ML estimates for known or invented materials (not calculations):

| crystal | symmetry | functional | bulk modulus (K) [GPa] |
|---|---|---|---|
| KBaCaAs2 | Cmm2 | ML-r²SCAN+rVV10 | 28 |
| Ba5Hg3F | I4/mcm | ML-r2SCAN | 22 |